{"compound": "Pd8AuSb2", "space_group": "#12", "method": "ML-r²SCAN", "imaginary permittivity ε″ at 633 nm": 17.7}
{"compound": "MgAu on top of GaN(000-1)", "method": "ML-r²SCAN with HSE06 band edges", "remark": "this method failed a lab check", "p-SBH [eV]": 2.01}
{"compound": "P3GaAl", "space_group": "#59", "method": "ML-r²SCAN", "density [g/cm3]": 3.22}
{"compound": "rhombohedral LiRhO2(10-14) grown on P2O5(100) [P212121]", "method": "ML-r²SCAN+rVV10 with HSE06 band edges", "conduction band step from P2O5 to LiRhO2 [eV]": 0.33}
{"compound": "Ni12SiAs3", "space_group": "Imm2", "method": "ML-r²SCAN", "μ_0M [T]": 0.036}
{"compound": "AgZn2GaSe4", "space_group": "#121", "system": "(110) face, from the bulk band edges", "method": "ML-r²SCAN+rVV10", "E_vac − E_CBM [eV]": 4.54}
{"compound": "Fe5Cu2", "space_group": "#65", "method": "ML-r²SCAN", "(ρλ)_max (worst transport axis) [×10⁻¹⁶ Ω m²]": 10.6}
{"compound": "Fe2SnAsIr4", "space_group": "P4mm", "method": "ML-r²SCAN", "reflectivity at 633 nm [%]": 56.0}